Rough figures, taken from calculations and perturbed at random

Calculations on Li on Ga's site next to N on O's site in beta-Ga2O3 (C2/m) with approximate HSE06 yield an energy lowering upon pairing, Li_Ga(0) + N_O(+1) → Li_Ga–N_O(+1) of 2.36 eV.
Calculations on the 1NN complex of substitutional Ta on the W site with an empty W lattice site in 2H-WSe2 with approximate HSE06 yield a complex binding energy with E_F at mid-gap of 0.18 eV.
With approximate HSE06, we obtain for Ca on the Al site paired with an O vacancy in α-Al2O3 a 0/-1 transition level relative to the CBM (downward) of 3.12 eV.
With approximate HSE06, we obtain for the Sn_Si substitutional defect adjacent to an interstitial Fe atom in diamond cubic Si a pair binding energy at total charge 0 of 0.01 eV.
With approximate HSE06, we obtain for a vacant Zn site and a single Ag atom replacing Zn on neighbouring sites in zinc-blende ZnS (remark: Ag_Zn–v_Zn can rearrange into a lower defect) a fixed-charge binding energy (q = -3) of -0.56 eV.
Calculations on a single Ga atom replacing Si directly beside one Sn atom in place of a host Si atom in alpha-quartz SiO2 (P3221) with approximate HSE06 yield a transition level above valence band (0/-1) of 1.49 eV.
With approximate HSE06, we obtain for the Ge_Al-Sc_Al complex in 2H-AlN a binding energy of the pair in charge state -1 of 0.06 eV.
With approximate HSE06, we obtain for the N_O-Ti_Zr pair in monoclinic ZrO2 an energy of the +4/+3 transition above the valence band top of 0.82 eV.
With approximate HSE06, we obtain for Sn in place of one Ga atom paired with the In vacancy in crystalline InGaZnO4, with Ga and Zn ordered in rows (remark: Sn_Ga–v_In(+2) can rearrange into a lower defect; the host may rearrange around Sn_Ga–v_In(+2); a lower state of Sn_Ga–v_In(+2) may be missing; Sn_Ga–v_In can rearrange into a lower defect; the host may rearrange around v_In(0)) a binding energy of the pair in charge state +2 of 1.33 eV.
With approximate HSE06, we obtain for the -1 state of interstitially diffusing Au in polar orthorhombic HfO2 (remark: In r2SCAN a form with the displaced host atom further from the guest, or the host further rearranged, lies up to 0.1 eV below the lowest compact form) a migration barrier (along [0 0 1]) of 1.56 eV.
Calculations on interstitial Pd diffusion in TiO2 (I41/amd) (anatase, charge +2) with approximate r2SCAN yield an energy barrier for diffusion (excluding formation) (in all three dimensions) of 1.2 eV.
Calculations on Ni interstitial [0] in YOF (R-3m) (rhombohedral) with approximate HSE06 yield a kinetic barrier to long-range diffusion (within the (0 0 1) plane) of 0.78 eV.
Calculations on In migration by the vacancy mechanism in Ge (Fd-3m) (diamond-cubic, on Ge's site, paired with a vacancy of Ge, charge -1) with approximate r2SCAN (remark: At the lowest form or the saddle a carrier is only weakly bound, and spreads over much of the supercell) yield a long-range migration barrier (in all three dimensions) of 1.75 eV.
With approximate HSE06, we obtain for a nearest-neighbor pair of F in place of one N atom and an Al atom occupying a Ga site in wurtzite GaN a binding energy evaluated at the valence band's top of 0.21 eV.
Calculations on Ga on Si's site next to N on C's site in 4H-SiC with approximate HSE06 yield a neutral complex dissociation energy of 4.13 eV.
Calculations on S hopping via vacancies in Y2O3 (Ia-3) (bixbyite, on O's site, paired with a vacancy of O, charge 0) with approximate HSE06 (remark: At the highest saddle the closed shell isn't the lowest electronic state) yield a hopping barrier for long-range diffusion (in all three dimensions) of 3.63 eV.
With approximate HSE06, we obtain for a nearest-neighbor pair of K replacing a Sn atom and Ga substituting for Sn in litharge-type SnO a 0/-2 level, VBM-referenced of 1.16 eV.
Calculations on the Si monovacancy in the first coordination shell of the V_Ge defect in zinc-blende SiGe (an ordered alloy) with approximate HSE06 (remark: v_Ge–v_Si(0) can rearrange into a lower defect; v_Ge–v_Si can rearrange into a lower defect; v_Ge(0) can rearrange into a lower defect) yield a binding energy (positive if they attract) (v_Ge(0) + v_Si(0) → v_Ge–v_Si(0)) of 2.43 eV.
With approximate HSE06, we obtain for silicon substituting for nitrogen next to silicon replacing a nitrogen atom in β-Si3N4 a binding energy for all-neutral constituents of 4.73 eV.
Calculations on S_i carrying total charge 0 in bulk hexagonal BN with approximate r2SCAN yield a long-range migration barrier (within the (0 0 1) plane) of 0.54 eV.
With approximate HSE06, we obtain for substitutional Cl on the O sublattice beside an Ag_Zn substitution in wurtzite ZnO a binding energy (positive if they attract) (Ag_Zn(-1) + Cl_O(+1) → Ag_Zn–Cl_O(0)) of 0.61 eV.
Calculations on the La_Hf-N_O pair in hafnon, HfSiO4 with approximate HSE06 yield a binding energy of the neutral pair of 1.2 eV.
With approximate r2SCAN, we obtain for Ru_Nb + V_Nb complex in bcc Nb an energy barrier for diffusion (excluding formation) (in all three dimensions) of 1.6 eV.
With approximate r2SCAN, we obtain for S_i, q = 0 in In0.5Ga0.5As, with In and Ga in alternate (001) planes (the real alloy is mostly random) a migration barrier (within the (0 0 1) plane) of 0.97 eV.
With approximate HSE06, we obtain for the +2 state of diffusing Be interstitials in hexagonal La2O3 (remark: The lowest form's or the saddle's largest moves, in the smaller cell and then in HSE06, add up to over 0.8 Å, so HSE06's value is less sure) a migration barrier (within the (0 0 1) plane) of 1.11 eV.
Calculations on Pd on the Ir site paired with a Ir vacancy in Ir (Fm-3m) (fcc) with approximate r2SCAN yield a migration energy (in all three dimensions) of 2.96 eV.
With approximate HSE06, we obtain for Sc on Ti's site next to a vacancy of Sr in tetragonal SrTiO3 (I4/mcm) (remark: sensitive to the host's soft mode; the perfect host can distort, which the reference lacks; the host may rearrange around Sc_Ti–v_Sr(0); the host may rearrange around v_Sr(0)) a complex binding energy for total charge 0 of 0.52 eV.
Calculations on H at an interstitial site immediately neighbouring As at a site normally held by Ge in tetragonal GeO2 with approximate HSE06 yield a fixed-charge binding energy for As_Ge(+1) + H_i(+1) → As_Ge–H_i(+2) of -0.76 eV.
With approximate r2SCAN, we obtain for interstitial chlorine diffusion in GaP (F-43m) (zinc-blende, charge -1) a migration enthalpy (in all three dimensions) of 0.31 eV.
With approximate HSE06, we obtain for the 1NN complex of substitutional Sr on the Hf site with one Al atom in place of a host Zr atom in Hf0.5Zr0.5O2 in hafnia's polar orthorhombic form, with Hf and Zr in alternate (001) planes a binding energy evaluated at mid-gap of -0.29 eV.
With approximate HSE06, we obtain for Na on Cd's site next to a vacancy of Cd in zinc-blende CdTe a binding energy of the complex formed via Na_Cd(-1) + v_Cd(-2) → Na_Cd–v_Cd(-3) of -0.4 eV.
With approximate r2SCAN, we obtain for interstitial cobalt diffusion in BAs (F-43m) (zinc-blende, charge 0, unpaired electrons: 1) a diffusion barrier (in all three dimensions) of 1.99 eV.